Yb3TaO6 in C2/m by ML-DFT (PBEsol) => ΔHf -3.16 eV atom⁻¹
CaCuO in No. 139 by ML-r2SCAN+U => ΔHf -1.80 eV atom⁻¹
Sr₂YTe₃ in No. 12 by ML-r2SCAN+rVV10 => ΔHf -1.85 eV atom⁻¹
Au₄GeP₁₀ in No. 160 by ML-DFT (r2SCAN) => ΔHf -0.06 eV atom⁻¹